Surrogate-model predictions

## baddeleyite-type hafnia, I–Sc complex (IO–ScHf)
ML-HSE06 results
remark: shallow levels aren't counted
(+2/0) charge transition level above the VBM: 1.46 eV

## corundum aluminum oxide [No. 167], diffusion of interstitial I, 1- charge state
ML-predicted r2SCAN results
migration barrier: 1.63 eV

## 4H-silicon carbide [No. 186], diffusion of interstitial Cl, 3+ charge state
ML-predicted HSE06 results
migration barrier: 2.29 eV

## diamond cubic Si [Fd-3m], Pd on Si's site next to interstitial N
surrogate HSE06 results
pair binding energy ((Pd_Si-N_i)^+1 formed from Pd_Si^0 + N_i^+1, isolated defects minus complex): 1.28 eV